Estimates from a network trained on simulations for materials that may not exist

compound & space group & system & functional & WF [eV] \\
\hline
Ti3SiB4 & Pmmm & (001) surface & ML-DFT (PBEsol) & 4.76 \\
Si3WC4 & Cmmm & (021) surface & ML-DFT (r2SCAN) & 4.60 \\
BaNb₂C₂ (001) & Immm & - & ML-r2SCAN+rVV10 & 2.05 \\
Ti3Os2C & P4132 & (100) surface & ML-DFT (r2SCAN) & 4.02 \\